Within ML-r2SCANh, KHCl2 in R-3m is found to have a static dielectric constant κ of 5.62.
BaZnS2O8 in P-3 was studied in ML-HSE06, where its static dielectric constant κ equals 9.0.
Within ML-r2SCAN and HSE06, NiNa2Br4 in Pbam is found to have a static dielectric constant κ of 7.2.
Sn3ZrBa4O12 in P-1 was studied in ML-r²SCAN, where its static dielectric constant κ equals 23.7.
Within ML-r2SCAN and HSE06, AgSr3HBrF3 in R3m is found to have a static dielectric constant κ of 9.0.
Within ML-r²SCAN, Fr2OsF6 in P-3m1 is found to have a static dielectric constant κ of 6.34.
K2CdC2O6 in R-3m was studied in ML-r²SCAN, where its static dielectric constant κ equals 7.1.
C10H10Cl6OZr in P-1 was studied in ML-r²SCAN, where its static dielectric constant κ equals 4.38.
CdP in Fmmm was studied in ML-r2SCAN and r2SCAN+rVV10, where its static dielectric constant κ equals 19.3.
Within ML-r2SCAN+U and HSE06, Rb2FeF5 in C2/m is found to have a static dielectric constant κ of 6.9.
Within ML-r2SCAN0, TaBaF7 in Pa-3 is found to have a static dielectric constant κ of 8.8.
Zr3GaN5 in C2/m was studied in ML-r²SCAN, where its static dielectric constant κ equals 45.9.
UNaK2Te4 in P2/m was studied in ML-r2SCAN and r2SCAN+rVV10, where its static dielectric constant κ equals 12.6.
NiTlAsO4 in R-3 was studied in ML-r2SCAN and HSE06, where its static dielectric constant κ equals 10.9.
YIn3O6 in R-3 was studied in ML-r²SCAN, where its static dielectric constant κ equals 11.7.
Within ML-HSE06, NbAgO3 in R3c is found to have a static dielectric constant κ of 50.9.
Within ML-r2SCAN and r2SCAN+rVV10, K2NaLaBr6 in P-3m1 is found to have a static dielectric constant κ of 6.25.
Within ML-r²SCAN, Ga11RbO17 in P63/mmc is found to have a static dielectric constant κ of 11.6.
Within ML-r²SCAN, GaZnPS in R3m is found to have a static dielectric constant κ of 10.1.
Within ML-r²SCAN, Sc3Sr2Ba2ClO8 in P4/nmm is found to have a static dielectric constant κ of 21.7.
Within ML-r²SCAN, AgLi2PS4 in Pmn21 is found to have a static dielectric constant κ of 7.4.
Within ML-r2SCAN and r2SCAN+rVV10, C6H6NO8PrS in P-1 is found to have a static dielectric constant κ of 5.80.
Within ML-r²SCAN, Ge3PO4F3 in P1 is found to have a static dielectric constant κ of 8.5.
CdSb4Te7 in P-3m1 was studied in ML-r2SCAN and r2SCAN+rVV10, where its static dielectric constant κ equals 120.
HfPdB2O6 in P-1 was studied in ML-r2SCAN+U and HSE06, where its static dielectric constant κ equals 9.7.
Within ML-r2SCAN+rVV10, Th2CaB2O8 in R-3m is found to have a static dielectric constant κ of 26.7.
W2Lu2O9 in Cmce was studied in ML-r2SCANh, where its static dielectric constant κ equals 8.1.
Ag2Sc2Y10S19 in Cm was studied in ML-r²SCAN, where its static dielectric constant κ equals 16.8.
Bi2MgSe4 in R-3m was studied in ML-r2SCAN and r2SCAN+rVV10, where its static dielectric constant κ equals 40.0.
Bi2OSe2 in Cmc21 was studied in ML-r2SCAN and r2SCAN+rVV10, where its static dielectric constant κ equals 68.
Na3TaAs4Se7S3 in P-1 was studied in ML-r2SCAN and r2SCAN+rVV10, where its static dielectric constant κ equals 13.4.
Within ML-r2SCAN+U and HSE06, MnLiAs2O7 in P1 is found to have a static dielectric constant κ of 8.9.